rhombohedral Hf5C4Ge [R-3m, rhombohedral], neutral Ge vacancy (V_Ge), Ge-rich by ML-r2SCAN meta-GGA => energy of formation 1.49 eV
rhombohedral Sr2RhCu [R3m, rhombohedral], neutral Cu vacancy (V_Cu), Cu-rich by ML-r2SCAN meta-GGA => energy of formation 0.53 eV
orthorhombic GaGeVO5 [Pnma, orthorhombic], neutral O vacancy (Vac_O), O-rich by ML-r2SCAN meta-GGA => energy of formation 3.72 eV
HfZr4C5 [I4/mmm], neutral C vacancy, C-rich by ML-r2SCAN meta-GGA => energy of formation 0.83 eV